Machine-learning estimates for materials that may not exist (not first-principles results):

Within ML-r2SCAN+rVV10, Fm-3m Al(111) on Fm-3m PbSe(100) is found to have a minimum interfacial distance of 2.65 Å.